## TiCa2 (space group Immm)
ML-r²SCAN, quasi-harmonic to first order results
r²SCAN orientation-averaged coefficient of linear thermal expansion at 300 K: 17 10⁻⁶/K